* (010)-oriented orthorhombic RuIrZn₆ surface [Pmm2]: ML-r2SCAN+rVV10 work function 4.47 eV
* monoclinic AlTaO₄ [C2/m], Vac_O defect: ML-DD-RSH-CAM (remark: further charges may be stable) transition level above valence band (0/-1) 6.33 eV
* monoclinic MgIrGa₂ [P2₁/c], interstitial Mg (Mgᵢ) diffusion, path: the easiest: ML-HSE06 on a learned potential's paths migration barrier 0.49 eV
* (110)-oriented orthorhombic KAgS₂ surface [Pnnm]: ML-r²SCAN surface energy 0.21 J/m2